Formula & Theory & Remark & Separation work [J m-2] \\
\hline
TiAl3(001) [I4/mmm]/SrMg2As2(0001) [P-3m1] & ML-r2SCAN+rVV10 & this method failed a lab check & 1.41 \\
Cs2S3(010) [Cmc2_1]/CuS2(100) [Pa-3] & ML-r2SCAN+rVV10 & this method failed a lab check & 0.50 \\
LaSF(001) [P4/nmm]/Mg2NF(101) [I4_1/amd] & ML-r2SCAN+rVV10 & this method failed a lab check & 0.65 \\
Fm-3m Mg2Ge(110) on Fm-3m Cu(100), fit 3 & ML-r2SCAN+rVV10 & this method failed a lab check & 2.16 \\
LaYO3(100) [Pnma]/ZnSe(100) [F-43m] & ML-r2SCAN+rVV10 & this method failed a lab check & 1.00 \\
Pt(110) [Fm-3m]/Pb2ZrTiO6(110) [I4mm] [perovskite (100)] & ML-r2SCAN+rVV10 & this method failed a lab check & 1.78 \\
InP(111)B [F-43m]/ZnP2(001) [P4_32_12] & ML-r2SCAN+rVV10 & this method failed a lab check & 0.89 \\
I-42d ZnSiAs2(100) on Fd-3m Si(100), fit 3 & ML-r2SCAN+rVV10 & this method failed a lab check & 1.66 \\